Learned estimates of DFT results for known or invented materials (not calculations)

[ML-r2SCAN] Au1 B1 C2 Ti4 in P-6m2, #187: N(EF) = 0.563 per eV per atom